Estimates, from a fitted model

# ML-estimated point of fusion [K]; ML-estimated incompressibility [GPa]; ML-estimated volume per atom [Å³]
Mo1 O9 Se2 = 544 23 14.6
YAs3O9 = 1219 69 13.7
B2 Cl21 P3 Si6 = 365 11 27
PdCl4 = 386 16 24
Al2 Ca2 Ge1 O7 = 1809 100 13.3
I5 Na1 Sn2 = 599 15 38
Br6 Cs2 Se1 = 899 14 34
Cl1 N1 Pb1 = 777 39 21
NiH2 = 902 140 5.8
Cd1 I4 Rb2 = 690 10 46
Ag1 Al1 Mg2 Se4 = 1353 55 25
Cl1 O1 = 157 6.7 21
S3 W1 = 999 28 21
monoclinic Fe8 Mn3 (C2/m) = 1593 140 11.9
C5 Cr6 = 2023 280 8.8
Br12 K5 Pr1 Se1 = 744 13 34
Sr3MoO6 = 2267 110 14.6
Cl4 O1 Te1 = 309 10 27
Cu1 I2 = 649 18 32
Dy2 O15 S2 W2 = 1270 60 13.9
Cl6 Li3 Pr1 = 812 30 21
S3 Tl2 = 663 24 26
Sr₁.₀₈₄₈Ba₀.₀₄₅₂Sb = 1544 37 36
Al2PdI8 = 506 9 40
Ni5 Si3 = 1448 190 11.3
Co4 Ga13 = 1003 100 15.8
Cu1 La4 O18 Re4 = 1509 110 13.5
YbTlCo3 = 1290 110 15.9
CuIr₂Te₀.₂S₃.₈ = 1468 120 17.3
Br9 Cl3 Nd1 P3 = 413 11 32
Gd2Te17 = 852 29 32
Ca1 H3 K1 = 1029 26 17.3